Machine-learning estimates, not calculations

ML-estimated HSE run on m-ZrO₂, magnesium–vacancy complex (Mg_Zr–V_Zr) finished: binding energy E_b for neutral pair from neutral constituents (isolated defects minus complex) = 1.14 eV
surrogate HSE run on cubic C [Fd3̄m], nitrogen–titanium complex (N_C–Ti_C) (remark: shallow levels aren't counted) finished: (+1/0) defect level above the top of the valence band = 3.15 eV
ML-HSE run on monoclinic Ga₂O₃, silicon–lithium complex (Si_O–Liᵢ) finished: binding energy E_b for Si_O⁺² + Liᵢ⁺¹ ⇌ (Si_O–Liᵢ)⁺³ (isolated defects minus complex) = -0.33 eV
ML-predicted HSE run on 4H-SiC, beryllium–iron complex (Be_C–Fe_C) (remark: shallow levels aren't counted) finished: (-2/-3) defect level above the top of the valence band = 3.1 eV
ML-HSE run on antiferrodistortive SrTiO₃, silver–sulfur complex (Ag_Sr–S_O) finished: binding energy E_b for neutral pair from neutral constituents (isolated defects minus complex) = 0.82 eV
ML-estimated HSE run on wurtzite GaN [P63mc], Ta on Ga's site next to Zr on Ga's site finished: binding energy E_b for Ta_Ga⁰ + Zr_Ga⁺¹ ⇌ (Ta_Ga–Zr_Ga)⁺¹ (isolated defects minus complex) = 0.4 eV
surrogate r²SCAN run on rhombohedral LiTaO₃ [R3c], nitrogen–vacancy pair moving on the oxygen sublattice, rhombohedral, singly negative finished: migration barrier = 3.36 eV
ML-HSE run on θ-Al₂O₃, germanium–zirconium complex (Ge_Al–Zr_Al) finished: binding energy E_b for Ge_Al⁻¹ + Zr_Al⁻¹ ⇌ (Ge_Al–Zr_Al)⁻² (isolated defects minus complex) = 0.55 eV
ML-predicted HSE run on MgO [Fm-3m], Na on Mg's site next to interstitial Be finished: binding energy E_b for Na_Mg⁻¹ + Beᵢ⁺² ⇌ (Na_Mg–Beᵢ)⁺¹ (isolated defects minus complex) = 1.23 eV
ML-estimated HSE run on c-In₂O₃, vacancy–chromium complex (V_O–Crᵢ) (remark: shallow levels aren't counted) finished: (+5/+4) defect level above the top of the valence band = 0.82 eV
ML-estimated HSE run on orthorhombic HfO₂ [Pca2₁], phosphorus–tungsten complex (P_O–W_Hf) (remark: shallow levels aren't counted) finished: (+1/0) defect level above the top of the valence band = 3.57 eV
ML-HSE run on Si-I, fluorine–chlorine complex (F_Si–Clᵢ) finished: binding energy E_b for E_F at midgap (isolated defects minus complex) = 2.23 eV